{"formula": "rhombohedral TiTa3O6", "sg": "R-3", "xc": "ML-r²SCAN+U", "mh* [m0]": 2.26}
{"formula": "triclinic C14H17NO", "sg": "P-1", "xc": "ML-r²SCAN+rVV10", "mh* [m0]": 9.2}
{"formula": "HoP5O14", "sg": "Pmna", "xc": "ML-r2SCAN", "mh* [m0]": 12.6}
{"formula": "monoclinic RuB26N27", "sg": "Cm", "xc": "ML-r²SCAN+rVV10", "mh* [m0]": 5.5}
{"formula": "monoclinic MnIn17Ga18As35S", "sg": "Pm", "xc": "ML-r²SCAN+rVV10", "mh* [m0]": 0.61}
{"formula": "monoclinic BiWSbO6", "sg": "C2", "xc": "ML-r²SCAN+rVV10", "mh* [m0]": 2.17}
{"formula": "monoclinic KRbEuTa5O15", "sg": "P2_1", "xc": "ML-r2SCAN", "mh* [m0]": 7.4}
{"formula": "rhombohedral CdAlPSe", "sg": "R3m", "xc": "ML-HSE06 with spin-orbit coupling where it matters, averaged at 300 K, over all directions", "HSE06 mean hole effective mass mh* [m0]": 0.63}
{"formula": "Ba6P3SClF6", "sg": "P-3m1", "xc": "ML-r²SCAN+rVV10", "mh* [m0]": 2.58}
{"formula": "tetragonal ZnP2N4", "sg": "I-42d", "xc": "ML-r2SCAN", "mh* [m0]": 1.75}
{"formula": "rhombohedral AuIrO2", "sg": "R-3m", "xc": "ML-r2SCAN", "mh* [m0]": 0.79}
{"formula": "hexagonal LaMnAl11O19", "sg": "P6_3mc", "xc": "ML-r²SCAN+U", "mh* [m0]": 13.4}
{"formula": "monoclinic Tl3La2AcSe6", "sg": "C2/m", "xc": "ML-r²SCAN+rVV10", "mh* [m0]": 0.38}
{"formula": "orthorhombic CsTm2Cu3Se5", "sg": "Cmcm", "xc": "ML-r2SCAN", "mh* [m0]": 0.80}
{"formula": "Sb2SeS2", "sg": "Pnma", "xc": "ML-r²SCAN+rVV10, without spin-orbit coupling, averaged at 300 K, over all directions", "avg. mh* [m0]": 0.54}
{"formula": "triclinic C4H10Br4MoO2", "sg": "P-1", "xc": "ML-r²SCAN+rVV10", "mh* [m0]": 9.0}
{"formula": "rhombohedral CaHfScF9", "sg": "R-3", "xc": "ML-r2SCAN", "mh* [m0]": 18.5}
{"formula": "monoclinic LuGaO4", "sg": "C2/c", "xc": "ML-r²SCAN+U", "mh* [m0]": 2.80}
{"formula": "tetragonal ZrAgSbO", "sg": "P4/nmm", "xc": "ML-r2SCAN", "mh* [m0]": 0.299}
{"formula": "monoclinic SnPb2O6", "sg": "P2_1/m", "xc": "ML-r2SCAN", "mh* [m0]": 3.4}
{"formula": "orthorhombic BaSr5Fe2Ga2O12", "sg": "Amm2", "xc": "ML-r²SCAN+U", "mh* [m0]": 1.90}
{"formula": "Fe3Mn2Te(SbO4)6", "sg": "P1", "xc": "ML-r²SCAN+U", "mh* [m0]": 7.5}
{"formula": "rhombohedral Rb4ZnAs2", "sg": "R-3m", "xc": "ML-r²SCAN+rVV10", "mh* [m0]": 3.12}
{"formula": "triclinic La3O4F", "sg": "P-1", "xc": "ML-r2SCAN", "mh* [m0]": 3.7}
{"formula": "triclinic LuMnTlS2O10", "sg": "P-1", "xc": "ML-r2SCAN", "mh* [m0]": 15.3}
{"formula": "ScHICl", "sg": "P63mc", "xc": "ML-r²SCAN+rVV10", "mh* [m0]": 1.02}
{"formula": "orthorhombic Na2CuVSe4", "sg": "Fddd", "xc": "ML-r²SCAN+rVV10", "mh* [m0]": 1.44}
{"formula": "orthorhombic Ca3In4Sn5S12O8", "sg": "Amm2", "xc": "ML-r2SCAN", "mh* [m0]": 1.82}
{"formula": "monoclinic GeSeTe", "sg": "P2_1/c", "xc": "ML-HSE06 with spin-orbit coupling where it matters, averaged at 300 K, over all directions", "HSE06 mean hole effective mass mh* [m0]": 0.93}
{"formula": "monoclinic AlTaO4", "sg": "C2/m", "xc": "ML-r2SCAN", "mh* [m0]": 3.9}
{"formula": "orthorhombic AgNiPtF5", "sg": "Imma", "xc": "ML-r²SCAN+U", "mh* [m0]": 2.07}
{"formula": "orthorhombic Be2B4TeIrS9", "sg": "Pca2_1", "xc": "ML-r2SCAN", "mh* [m0]": 1.77}